# Predictions of a model fitted to DFT for known or invented materials (not calculations)

Compound; Symmetry; System; Theory; Lattice contribution to the thermal conductivity [W m-1 K-1]
K4TiSeCl12O36; No. 148; temperature: 300 K; ML-r²SCAN; 0.7
WSF3; No. 19; temperature: 300 K; ML-r2SCAN+U; 1.5
BaSnAsP; No. 24; temperature: 300 K; ML-r2SCAN+rVV10; 1.2
Sr4FeMoO8; No. 65; temperature: 300 K; ML-r2SCAN+U; 2.8
ordered Mg0.5Cd0.5S; No. 160; temperature: 300 K; ML-r²SCAN; 12
CoCuPt2O6; P1; at 300 K; ML-r2SCAN+U; 14
ZnSnP2; No. 122; temperature: 300 K; ML-r²SCAN; 41
PbCdOCl2; No. 5; temperature: 300 K; ML-r²SCAN; 0.9